Estimated by a model fitted to DFT

Task: estimate the estimated r²SCAN+rVV10 result for rhombohedral perovskite LaCuO3(10-14) deposited on cubic Co2MnGa(110).
Answer: W_sep 3.26 J m-2

Task: estimate the estimated r²SCAN+rVV10 result for orthorhombic CuTe(001) deposited on orthorhombic YAlO3(100) (remark: this method failed a lab check: work of separation).
Answer: W_sep 0.37 J m-2

Q: What does estimated r²SCAN+rVV10 give for Li(110) on NiSi(210) (MnP structure) (remark: this method has passed no lab check, and failed one on pairs that react)?
A: The W_sep is 2.4 J m-2.

Task: estimate the estimated r²SCAN+rVV10 result for cubic Ta3Al2C(110) deposited on face-centered cubic Au(110).
Answer: W_sep 4.04 J m-2

Task: estimate the estimated r²SCAN+rVV10 result for cubic LiCl(100) deposited on rhombohedral InF3(10-11).
Answer: W_sep 0.63 J m-2

Q: What does estimated r²SCAN+rVV10 give for cubic RbAu(110) deposited on cubic Ge(100)?
A: The W_sep is 1.27 J m-2.

Q: What does estimated r²SCAN+rVV10 give for layered perovskite Ca3Ti2O7(110) deposited on rhombohedral NaBiO3(0001)?
A: The W_sep is 0.68 J m-2.

Q: What does estimated r²SCAN+rVV10 give for trigonal CaCd2P2(10-11) deposited on orthorhombic InS(010)?
A: The W_sep is 0.73 J m-2.

Task: estimate the estimated r²SCAN+rVV10 result for body-centered cubic Mo(111) deposited on trigonal BeF2(10-10) (remark: this method failed a lab check: work of separation).
Answer: W_sep 0.8 J m-2

Q: What does estimated r²SCAN+rVV10 give for cubic ScPt3(100) deposited on cotunnite-type BaH2(100) (remark: this method failed a lab check: work of separation)?
A: The W_sep is 2.3 J m-2.

Task: estimate the estimated r²SCAN+rVV10 result for trigonal HfTe2(0001) deposited on orthorhombic Rb2P3(111) (remark: this method failed a lab check: work of separation).
Answer: W_sep 0.46 J m-2

Q: What does estimated r²SCAN+rVV10 give for CsCl-type YAg(100) deposited on tetragonal Cu2CdSnS4(001) (remark: this method failed a lab check: work of separation)?
A: The W_sep is 3.15 J m-2.

Q: What does estimated r²SCAN+rVV10 give for rhombohedral TlBiTe2(10-14) deposited on trirutile MgSb2O6(100)?
A: The W_sep is 0.86 J m-2.

Q: What does estimated r²SCAN+rVV10 give for CsCl-type HoRh(100) deposited on cubic MgS(100) (remark: this method failed a lab check: work of separation)?
A: The W_sep is 1.46 J m-2.

Q: What does estimated r²SCAN+rVV10 give for cubic TaN(100) deposited on cubic BaNbO3(100)?
A: The W_sep is 1.69 J m-2.

Task: estimate the estimated r²SCAN+rVV10 result for Fm-3m LaS(100) on P21/c Pb2O3(10-1) (remark: this method failed a lab check: work of separation).
Answer: W_sep 3.91 J m-2

Task: estimate the estimated r²SCAN+rVV10 result for tetragonal TaO2(101) deposited on palmierite-type Sr3V2O8(0001) (remark: this method failed a lab check: work of separation).
Answer: W_sep 1.47 J m-2

Q: What does estimated r²SCAN+rVV10 give for InTaO4(−111) covered by La(111) (remark: this method failed a lab check: a work of adhesion's change between two substrates)?
A: The W_sep is 2.91 J m-2.

Q: What does estimated r²SCAN+rVV10 give for Sr2TiO4(001) covered by Zr(0001) (remark: this method failed a lab check: a work of adhesion's change between two substrates)?
A: The W_sep is 1.86 J m-2.

Q: What does estimated r²SCAN+rVV10 give for cubic BaNbO3(111) deposited on tetragonal CsAgO(101) (remark: this method failed a lab check: work of separation)?
A: The W_sep is 0.9 J m-2.

Q: What does estimated r²SCAN+rVV10 give for tetragonal Nb5Te4(100) deposited on tetragonal Ti5Te4(100)?
A: The W_sep is 1.57 J m-2.

Task: estimate the estimated r²SCAN+rVV10 result for L12 TmIn3(111) deposited on cubic LaMg2(111).
Answer: W_sep 2.13 J m-2

Task: estimate the estimated r²SCAN+rVV10 result for pyrite-type PdAs2(111) deposited on Mn5Si3-type Y5Si3(0001).
Answer: W_sep 3.38 J m-2

Task: estimate the estimated r²SCAN+rVV10 result for C15 PrPt2(110) deposited on B2 TmTl(100).
Answer: W_sep 3.46 J m-2

Q: What does estimated r²SCAN+rVV10 give for rhombohedral Y2C(0001) deposited on trigonal Nd2O2Se(0001) (remark: this method failed a lab check: work of separation)?
A: The W_sep is 1.55 J m-2.

Task: estimate the estimated r²SCAN+rVV10 result for I4/mmm WSi2(001) on F-43m SiC(110) (remark: this method failed a lab check: work of separation).
Answer: W_sep 3.35 J m-2

Q: What does estimated r²SCAN+rVV10 give for corundum-type Al2O3(01−12) covered by Cd(0001) (remark: this method failed a lab check: a work of adhesion's change between two substrates)?
A: The W_sep is 0.56 J m-2.

Task: estimate the estimated r²SCAN+rVV10 result for D03-ordered Fe3Al(100) deposited on body-centered cubic Li(111).
Answer: W_sep 1.93 J m-2

Task: estimate the estimated r²SCAN+rVV10 result for hexagonal LaZn5(10-10) deposited on CuAu-I-type MnPt(001).
Answer: W_sep 3.27 J m-2

Q: What does estimated r²SCAN+rVV10 give for hexagonal Co(0001) deposited on β-Li3Sb(100) (remark: this method failed a lab check: work of separation)?
A: The W_sep is 1.47 J m-2.

Task: estimate the estimated r²SCAN+rVV10 result for Sc(0001) on Sn-ended Zr2SnC(0001) (211 MAX structure) (remark: this method has passed no lab check, and failed one on pairs that react).
Answer: W_sep 3.35 J m-2

Task: estimate the estimated r²SCAN+rVV10 result for B2 SmRh(110) deposited on α-Ti2Se(100).
Answer: W_sep 2.88 J m-2